Estimates, from a fitted model

# ML-estimated a lattice parameter [ångströms]; ML-estimated Debye temperature [K]
Li5Fe3Cl14 (P42212) 6.4 252
Co$_{2.96}$Ru$_{0.04}$W (P6$_3$/mmc, #194) 5.28 468
Gd2Pt2InSb (I-42d) 7.5 209
La0.4Gd1.6Al6Si4Au (R-3m) 4.22 369
Nb5.99Co7.01 (R-3m) 5.29 399
CoK$_2$C$_2$ (P-3m1, #164) 5.25 260
NiSrBaO$_4$ (I4/mmm, #139) 4.53 366
ClNiS0.5Se2.5Sr2 (I4/mmm) 5.17 228